Machine-learning estimates, not calculations

Formula, Method, Ideal work of separation (W_sep) [J m-2]
Pnma strontium zirconate (001)/R3̄m lithium cobalt oxide (101̄4) stack, ML-estimated r²SCAN+rVV10, 1.28